Surrogate-model predictions

Within ML-predicted HSE06, an interstitial Ni atom paired with As occupying one C site at nearest-neighbour distance in 4H-SiC is found to have a binding energy (positive if they attract) (between neutral defects) of 0.83 eV.

Within ML-predicted HSE06, Ni replacing a Si atom next to an extra, interstitial Fe atom in Si-I is found to have a binding energy (attraction positive) for Ni_Si(0) + Fe_i(0) → Ni_Si–Fe_i(0) of 1.04 eV.

Within estimated HSE06, a single F atom replacing N adjacent to the As-on-N substitution in wurtzite GaN is found to have a binding energy (positive if they attract) (between neutral defects) of 0.84 eV.

A vacancy on the Al sublattice and a single Re atom replacing Al side by side in wurtzite AlN (space group P63mc) was studied in ML-HSE06, where its pair binding energy at total charge +2 equals 1.14 eV.

F on O's site next to Ge on Mg's site in periclase (MgO) was studied in estimated HSE06, where its binding energy (attraction positive) for F_O(+1) + Ge_Mg(+2) → F_O–Ge_Mg(+3) equals -0.97 eV.

Ba on Si's site next to Fe on Si's site in beta-Si3N4 was studied in ML-HSE06, where its defect-pair binding energy for Ba_Si(+1) + Fe_Si(+1) → Ba_Si–Fe_Si(+2) equals 0.79 eV.

A nearest-neighbor pair of interstitial O and substitutional Sb on the Ga sublattice in β-Ga2O3 was studied in ML-estimated HSE06, where its binding energy of the pair in charge state 0 equals 2.29 eV.

The O vacancy with one W atom in place of a host Si atom as its nearest neighbour in Si2N2O (space group Cmc21) was studied in estimated HSE06, where its binding energy (positive if they attract) (between neutral defects) equals 1.51 eV.

Li at a site normally held by B next to substitutional As on the B site in cubic BN was studied in surrogate HSE06, where its E_B (neutral) equals 7.81 eV.

Within estimated HSE06, one Cu atom in an interstitial position adjacent to interstitial H in α-Al2O3 is found to have a charge-conserving binding energy for Cu_i(+3) + H_i(+1) → Cu_i–H_i(+4) of -0.96 eV.

Within ML-HSE06, the nearest-neighbour pair of substitutional Ga on the O site and Al on the Si sublattice in α-quartz SiO2 is found to have a binding energy for E_F pinned at the valence band's top of 4.32 eV.

Br substituting for O next to a Sc atom occupying a Hf site in polar orthorhombic HfO2 (space group Pca21) was studied in surrogate HSE06, where its binding energy (positive if they attract) (Br_O(+3) + Sc_Hf(-1) → Br_O–Sc_Hf(+2)) equals 1.2 eV.

Within estimated HSE06, the 1NN complex of a single Mn atom replacing Ga with Li on the Ga sublattice in zinc-blende GaAs is found to have an energy gain upon Li_Ga(-1) + Mn_Ga(0) → Li_Ga–Mn_Ga(-1) of 0.45 eV.

The 1NN complex of Zn at a site normally held by Ge with N on the Si sublattice in zinc-blende SiGe (an ordered alloy) was studied in ML-HSE06, where its E_B (neutral) equals 1.89 eV.

Within estimated HSE06, Nb on Ti's site next to interstitial Be in rutile (TiO2) is found to have an energy gain upon Nb_Ti(0) + Be_i(+1) → Nb_Ti–Be_i(+1) of 0.04 eV.

Within estimated HSE06, the F_O-P_O complex in baddeleyite (ZrO2) is found to have a reaction energy gain for F_O(+1) + P_O(-1) → F_O–P_O(0) of 0.45 eV.